{"formula": "Ibam silicon disulfide (100)/I4/mmm Ca4As2O (001) stack", "xc": "ML-r²SCAN+rVV10", "remark": "this method failed a lab check", "work of separation W_sep [J m-2]": 0.27}